Machine-learning estimates for materials that may not exist (not first-principles results)

## Ta<sub>29.5</sub>Zr<sub>4.4</sub>O<sub>33</sub>N<sub>33</sub> glass
ML-r²SCAN+rVV10 results
remark: a learned potential made the glass
Young's modulus: 145 GPa

## Si<sub>14</sub>Zr<sub>10.6</sub>Al<sub>10.6</sub>Sr<sub>7.2</sub>O<sub>28.8</sub>N<sub>28.8</sub> glass
ML-r²SCAN+rVV10 results
remark: a learned potential made the glass
Young's modulus: 125 GPa

## amorphous Ni91Al9 oxynitride with 80% N
ML-r²SCAN+rVV10 results
remark: a learned potential made the glass
Young's modulus: 113 GPa

## Al<sub>33</sub>Zr<sub>5.9</sub>Ga<sub>3.4</sub>O<sub>40.4</sub>N<sub>17.3</sub> glass
ML-r²SCAN+rVV10 results
remark: a learned potential made the glass
Young's modulus: 169 GPa

## (Hf<sub>0.68</sub>Ge<sub>0.2</sub>Si<sub>0.12</sub>)O<sub>2</sub> glass
ML-r²SCAN+rVV10 results
remark: a learned potential made the glass
Young's modulus: 119 GPa

## Zr-Hf-Nb-O glass (cation ratio Zr:Hf:Nb = 62:27:11)
ML-r²SCAN+rVV10 results
remark: a learned potential made the glass
Young's modulus: 136 GPa

## silver-antimony-selenium glass (5 at.% Ag, 46 at.% Sb and 49 at.% Se)
ML-r²SCAN+rVV10 results
remark: a learned potential made the glass
Young's modulus: 22.4 GPa

## zirconium-germanium-tellurium glass (26 at.% Zr, 29 at.% Ge and 45 at.% Te)
ML-r²SCAN+rVV10 results
remark: a learned potential made the glass
Young's modulus: 39.0 GPa

## Al<sub>14.7</sub>Hf<sub>12.8</sub>Si<sub>10.2</sub>O<sub>51.1</sub>N<sub>11.2</sub> glass
ML-r²SCAN+rVV10 results
remark: a learned potential made the glass
Young's modulus: 141 GPa

## Hf-Ga-La-O glass (cation ratio Hf:Ga:La = 57:28:15)
ML-r²SCAN+rVV10 results
remark: a learned potential made the glass
Young's modulus: 123 GPa

## amorphous Ge69Te24Ba7 oxide
ML-r²SCAN+rVV10 results
remark: a learned potential made the glass
Young's modulus: 49.8 GPa

## Ca-Si-O glass (cation ratio Ca:Si = 57:43)
ML-r²SCAN+rVV10 results
remark: a learned potential made the glass
Young's modulus: 73 GPa

## Ti-La-Si-Ga-O glass (cation ratio Ti:La:Si:Ga = 72:13:11:4)
ML-r²SCAN+rVV10 results
remark: a learned potential made the glass
Young's modulus: 108 GPa

## La/Al-doped SiO<sub>2</sub> glass (13 cation % La and 6 cation % Al)
ML-r²SCAN+rVV10 results
remark: a learned potential made the glass
Young's modulus: 66 GPa

## amorphous Sb35Se12S31Te22
ML-r²SCAN+rVV10 results
remark: a learned potential made the glass
Young's modulus: 20.2 GPa

## Zn-Ta-Ge-O glass (cation ratio Zn:Ta:Ge = 61:21:18)
ML-r²SCAN+rVV10 results
remark: a learned potential made the glass
Young's modulus: 88 GPa

## amorphous Hf78Ta22 oxynitride with 50% N
ML-r²SCAN+rVV10 results
remark: a learned potential made the glass
Young's modulus: 164 GPa

## B:H glass (58 at.% H, density 1.626 g/cm³)
ML-r²SCAN+rVV10 results
remark: a learned potential made the glass
Young's modulus: 86 GPa

## germanium-silicon-selenium-sulfur glass (26 at.% Ge, 40 at.% Si, 15 at.% Se and 19 at.% S)
ML-r²SCAN+rVV10 results
remark: a learned potential made the glass
Young's modulus: 57 GPa

## Al-Y-Zr-O glass (cation ratio Al:Y:Zr = 69:25:6)
ML-r²SCAN+rVV10 results
remark: a learned potential made the glass
Young's modulus: 134 GPa

## amorphous Bi50Ag11Te21Se18
ML-r²SCAN+rVV10 results
remark: a learned potential made the glass
Young's modulus: 28.3 GPa

## non-crystalline tungsten-silicon-phosphorus (61 at.% W, 18 at.% Si and 21 at.% P)
ML-r²SCAN results
remark: a learned potential made the glass; the modulus is about 15% above a fully relaxed glass's
Young's modulus: 215 GPa

## zirconium-hydrogen glass (58 at.% Zr and 42 at.% H, density 1.738 g/cm³)
ML-r²SCAN+rVV10 results
remark: a learned potential made the glass
Young's modulus: 81 GPa

## Ge-doped Ga<sub>2</sub>O<sub>3</sub> glass (6 cation % Ge)
ML-r²SCAN+rVV10 results
remark: a learned potential made the glass
Young's modulus: 115 GPa

## amorphous Sc39Al31Hf30 oxide
ML-r²SCAN+rVV10 results
remark: a learned potential made the glass
Young's modulus: 145 GPa

## amorphous Ga10As11Ge11Se68
ML-r²SCAN+rVV10 results
remark: a learned potential made the glass
Young's modulus: 17.2 GPa

## Sn-W-Zn-O glass (cation ratio Sn:W:Zn = 63:25:12)
ML-r²SCAN+rVV10 results
remark: a learned potential made the glass
Young's modulus: 96 GPa

## amorphous Ti54La24Al22 oxide
ML-r²SCAN+rVV10 results
remark: a learned potential made the glass
Young's modulus: 111 GPa

## Zn-P-Ga-O glass (cation ratio Zn:P:Ga = 42:33:25)
ML-r²SCAN+rVV10 results
remark: a learned potential made the glass
Young's modulus: 72 GPa

## La/W-doped Al<sub>2</sub>O<sub>3</sub> glass (10 cation % La and 9 cation % W)
ML-r²SCAN+rVV10 results
remark: a learned potential made the glass
Young's modulus: 125 GPa

## Si-Mg-Y-O glass (cation ratio Si:Mg:Y = 52:27:21)
ML-r²SCAN+rVV10 results
remark: a learned potential made the glass
Young's modulus: 94 GPa

## non-crystalline iron-tungsten-boron (69 at.% Fe, 21 at.% W and 10 at.% B)
ML-r²SCAN results
remark: a learned potential made the glass; the modulus is about 15% above a fully relaxed glass's
Young's modulus: 171 GPa